ML estimates for possibly hypothetical materials (not simulated directly)

## Pnma Ni3B(010) on P43212 ZnP2(001)
ML-r2SCAN+rVV10 results
remark: this method failed a lab check
work of separation: 2.97 J/m2